Estimated by a model fitted to DFT

Task: estimate the estimated HSE06 result for the P-on-Si substitution immediately neighbouring a single Ge atom replacing Si in quartz (SiO2) [P3221] (remark: shallow levels aren't counted).
Answer: energy of the +1/-1 transition above the valence band top 5.52 eV

Q: What does ML-HSE06 give for a complex of indium substituting for silicon and a V_C vacancy in 4H-SiC [P63mc] (remark: shallow levels aren't counted)?
A: The thermodynamic -1/-2 level above the valence band is 3.1 eV.

Q: What does estimated HSE06 give for Be on Hf's site next to a vacancy of Zr in HfZrO4 [Pc] (an ordered alloy) (remark: shallow levels aren't counted)?
A: The thermodynamic -1/-2 level above the valence band is 1.65 eV.

Q: What does ML-predicted HSE06 give for a C_O substitution paired with a H atom at an interstitial site in anatase TiO2 [I41/amd] (remark: shallow levels aren't counted)?
A: The transition level above valence band (+3/+1) is 3.01 eV.

Task: estimate the surrogate HSE06 result for Al replacing a Zn atom next to a C_Zn substitution in wurtzite ZnO [P63mc] (remark: shallow levels aren't counted).
Answer: transition level for +3/+1 relative to the VBM 1.82 eV

Q: What does ML-predicted HSE06 give for the Bi_Si-Br_Si pair in diamond cubic Si [Fd-3m] (remark: shallow levels aren't counted)?
A: The transition level for +2/+1 relative to the VBM is 0.54 eV.

Q: What does estimated HSE06 give for a nearest-neighbor pair of a N atom at an interstitial site and a Si_Ga substitution in zinc-blende GaAs [F-43m] (remark: shallow levels aren't counted)?
A: The position of the +1/0 level above the VBM is 0.14 eV.

Q: What does ML-HSE06 give for the Mn_Al-Ti_Al pair in α-Al2O3 (remark: shallow levels aren't counted)?
A: The +3/+2 charge-state transition energy above the VBM is 0.29 eV.

Task: estimate the ML-estimated HSE06 result for a complex of Al replacing a Hf atom and Cu in place of one Hf atom in monoclinic HfO2 (remark: shallow levels aren't counted).
Answer: thermodynamic charge transition level (-1/-2) from the valence band 1.41 eV

Q: What does surrogate HSE06 give for a complex of substitutional Mo on the Ga sublattice and the Ga vacancy in β-Ga2O3 (remark: shallow levels aren't counted)?
A: The +2/+1 ionization level above the VBM is 0.95 eV.

Q: What does estimated HSE06 give for the Ge_Zr-Cu_i pair in monoclinic ZrO2 (remark: shallow levels aren't counted)?
A: The -1/-3 ionization level above the VBM is 5 eV.

Q: What does ML-estimated HSE06 give for the C_P-Cu_In complex in zinc-blende InP [F-43m] (remark: shallow levels aren't counted)?
A: The E(-1/-2) − E_VBM is 0.61 eV.

Task: estimate the estimated HSE06 result for a single Cd atom replacing La as a nearest neighbour of one Al atom in place of a host La atom in A-type La2O3 (remark: shallow levels aren't counted).
Answer: E(-1/-3) − E_VBM 4.95 eV